Estimates only: a machine-learned model predicted what each named method would give, and no value below is a calculation or measurement. Some random noise has been added.

The value we adopt for the ML-predicted r²SCAN film-substrate work of separation (including relaxation, with the impurity remaining on the surface where it is more stable) of an interface holding 12.6 atoms/nm² of F between Pd(111) and WO3(010) (monoclinic tungsten trioxide structure) (remark: not checked against measurements) is 0.1 J m⁻².
Note that the ML-predicted HSE binding energy E_b (positive = bound) for neutral pair from neutral constituents for C_As–B_i in cubic BAs (F-43m, No. 216) is about 3.7 eV.
The ML-predicted HSE result for the incremental binding energy (separate cluster and interstitial minus the combined complex, all neutral) of the complex formed when Zr at an interstitial site joins a cluster of two Te substituted next to a vacancy in diamond-cubic Ge is about 2.48 eV.
For Sc-terminated ScB2(0001) (aluminium diboride structure) covered first with an amount of H equivalent to 1/2 ML and then with K(110) (remark: not checked against measurements), the relaxed interfacial work of separation expected from ML-predicted r²SCAN is 0.7 J m⁻².
System: the complex formed by a vacant O site and Sc incorporated on the Zn sublattice in wurtzite ZnO (P6₃mc); functional: ML-predicted HSE; binding energy Eb for neutral defects (> 0 is attractive): about -0.23 eV.
The short answer is that the ML-predicted r²SCAN best-site segregation energy for substitutional P at the plane of contact between Os and SiGe(100) (remark: an idealized interface) is -0.8 eV.
The ML-predicted r²SCAN+rVV10 result for the work of separation of Ir(111) on ZrO2(001) (baddeleyite structure) with 7.5e14 Cr atoms per square centimetre trapped beneath the film (remark: this method failed a lab check: a work of adhesion's change between two substrates) is 2.5 J m⁻².
At the ML-predicted r²SCAN+rVV10 level, the relaxed separation work (lower of the values for leaving the impurity on the film or on the substrate) for the Bi(0001)/NbO(110) (niobium monoxide structure) interface after the addition of 1.17 ML of N (remark: this method has passed no lab check, and failed one on pairs that react) is about 0.6 J m⁻².
With the ML-predicted HSE functional, the complex binding energy for neutral defects (> 0 is attractive) for a nearest-neighbor As_{Si}–B_{Ge} pair in zinc-blende Si0.5Ge0.5 (long-range-ordered alloy) works out to 1.3 eV.
For one Na atom in an interstitial position attached to the vacancy-dopant cluster GeV in Si-I, the ML-predicted HSE capture energy (drop in energy on adding one neutral interstitial to the neutral cluster) is about 2.2 eV.
